A fitted model's guesses for materials that may not exist (not calculations):

Within ML-r2SCAN+rVV10, monoclinic MnSiS4 in #12 is found to have a hole mass of 0.80 m_e. orthorhombic VMnMg2O4(001) surface in #51 (from the bulk band edges) was studied in ML-DFT-r2SCAN, where its ionization potential equals 2.74 eV. Within ML-DFT-r2SCAN, monoclinic Ir8Ge2Ru(132) surface in #12 is found to have a surface energy of 2.02 J/m2. P and S on each other's sites in P21S8 in I4/m (charge: 0) was studied in ML-DFT-r2SCAN, where its energy to exchange two nearby atoms equals 1.71 eV.